Surrogate-model predictions

## BaZnF4 (010)/RbLaS2 (0001) stack
estimated r2SCAN+rVV10 results
work of separation: 0.19 J/m^2

## Th (100)/TbMg (100) stack
estimated r2SCAN+rVV10 results
work of separation: 2.04 J/m^2

## SrPd5 (0001)/Th (100) stack
estimated r2SCAN+rVV10 results
work of separation: 4.39 J/m^2

## hexagonal Co (10-11)/Ca4P2O (001) stack
estimated r2SCAN+rVV10 results
remark: this method failed a lab check: work of separation
work of separation: 1.77 J/m^2

## P63/mcm Zr5Al3C(0001) on Pmmn RuB2(100)
estimated r2SCAN+rVV10 results
work of separation: 3.94 J/m^2

## Zr(0001) on NiSi2(110) (fluorite structure)
estimated r2SCAN+rVV10 results
remark: this method has passed no lab check, and failed one on pairs that react
work of separation: 4.01 J/m^2

## In (101)/PtTe (0001) stack
estimated r2SCAN+rVV10 results
work of separation: 0.76 J/m^2

## La (111) deposited on NbB (111) (CrB structure)
estimated r2SCAN+rVV10 results
remark: this method has passed no lab check, and failed one on pairs that react
work of separation: 2.97 J/m^2